Surrogate-model predictions

[surrogate r2SCAN] TaC, vacancy-mediated Na_Ta (V_Ta partner), rock-salt: long-range migration barrier = 4.42 eV
[estimated r2SCAN] CaF2 in Fm-3m, Ga_i in the +3 charge state, fluorite-type: migration energy = 1.86 eV
[surrogate r2SCAN] germanium, Bi on interstitial sites in the +1 charge state: activation energy for migration = 1.21 eV
[ML-r2SCAN] InGaZnO4, Ta in interstitial configuration [+3], ordered crystalline: rate-limiting migration barrier = 1.11 eV
[ML-r2SCAN] ZrO2 in P21/c, N migration by the interstitial mechanism, monoclinic, charge +1: activation energy for migration = 2.36 eV
[estimated r2SCAN] BAs, H interstitial, q = +1, zinc-blende: migration barrier = 0.74 eV
[ML-predicted r2SCAN] La2O3 in P-3m1, interstitial C atoms carrying total charge 0, hexagonal: long-range migration barrier = 1.64 eV
[ML-estimated r2SCAN] ZrSiO4 in I41/amd, Bi migration by the interstitial mechanism, zircon-type, charge +3: energy barrier for diffusion (excluding formation) = 1.13 eV
[ML-estimated r2SCAN] LiTaO3, interstitial S carrying total charge 0, rhombohedral: migration barrier = 0.76 eV
[estimated r2SCAN] rutile SnO2, Si_int [+2]: migration enthalpy = 1.15 eV
[ML-predicted r2SCAN] MgO in Fm-3m, Cu migration by the interstitial mechanism, rock-salt, charge 0: migration energy = 0.51 eV
[surrogate r2SCAN] Ga2O3 in C2/m, interstitially diffusing Lu with charge +3, β-phase: migration energy = 1.35 eV
[ML-r2SCAN] SiO2 in P3221, Fe migration by the interstitial mechanism, α-quartz, charge +3: hopping barrier for long-range diffusion = 0.26 eV
[ML-predicted HSE06] InP in F-43m, K migration by the interstitial mechanism, zinc-blende, charge +1: diffusion barrier = 1.19 eV
[ML-r2SCAN] litharge-type SnO, interstitial Co atom in the +2 charge state: long-range migration barrier = 0.73 eV
[ML-estimated HSE06] WS2, +1 state of Br(i), bulk 2H: energy barrier for diffusion (excluding formation) = 0.63 eV